Learned estimates of DFT results

- Ag2MgGeTeSe3 (space group Cm), Ag vacancy (VAg): ML-r2SCAN+rVV10 with HSE06 band edges (remark: further charges may be stable) (1−/0) charge transition level below the CBM 0.94 eV
- AgZnAlSe3 (space group Cm), Ag vacancy (VAg): ML-DD-RSH-CAM (remark: further charges may be stable) (1−/0) charge transition level below the CBM 1.72 eV
- CdGeAsP (space group Cc), Bi replacing Ge (BiGe): ML-r2SCAN with HSE06 band edges (remark: further charges may be stable) (1−/0) charge transition level below the CBM 0.07 eV
- MgCdTeSe (space group R3m), N replacing Se (NSe): ML-hybrid DFT (HSE06) (remark: further charges may be stable) (1−/0) charge transition level below the CBM 1.76 eV
- Sb2Se2Te (space group C2/m), N on Te's site: ML-r2SCAN+rVV10 with HSE06 band edges (remark: further charges may be stable) (1−/0) charge transition level below the CBM 0.82 eV
- Ag2ZnRuTe2S2 (space group C2), S vacancy (VS): ML-hybrid DFT (HSE06) (remark: further charges may be stable) (1−/0) charge transition level below the CBM 0.29 eV
- ZnF2 (space group P6cc), O on F's site: ML-hybrid DFT (HSE06) (remark: further charges may be stable) (1−/0) charge transition level below the CBM 3.06 eV
- PtCrNbO6 (space group P312), native O interstitial (O_{i}): ML-r2SCAN with HSE06 band edges (remark: further charges may be stable) (1−/0) charge transition level below the CBM 1.05 eV
- ZnAlSbTe (space group R3m), O replacing Zn (OZn): ML-hybrid DFT (HSE06) (remark: further charges may be stable) (1−/0) charge transition level below the CBM 1.59 eV
- YMo2SbO9 (space group C2/c), O vacancy: ML-r2SCAN with HSE06 band edges (remark: further charges may be stable) (1−/0) charge transition level below the CBM 0.42 eV
- Sr2ZnAs2 (space group Ibam), Mn replacing Sr (MnSr): ML-r2SCAN+rVV10 with HSE06 band edges (remark: further charges may be stable) (1−/0) charge transition level below the CBM 0.26 eV
- AgCuAl2Te4 (space group I-4), Mg replacing Al (MgAl): ML-r2SCAN+rVV10 with HSE06 band edges (remark: further charges may be stable) (1−/0) charge transition level below the CBM 2.06 eV
- Ba3AlO3NH2 (space group Fmm2), interstitial Ba: ML-r2SCAN+rVV10 with HSE06 band edges (remark: further charges may be stable) (1−/0) charge transition level below the CBM 0.53 eV
- Zn4Te3Se (space group P-43m), N replacing Se (NSe): ML-hybrid DFT (HSE06) (remark: further charges may be stable) (1−/0) charge transition level below the CBM 2.01 eV
- Li8TaNb7O24 (space group R3), W replacing Ta (WTa): ML-hybrid DFT (HSE06) (remark: further charges may be stable) (1−/0) charge transition level below the CBM 0.77 eV
- gallium orthophosphate (space group P3121), N replacing O (NO): ML-hybrid DFT (HSE06) (remark: further charges may be stable) (1−/0) charge transition level below the CBM 3.38 eV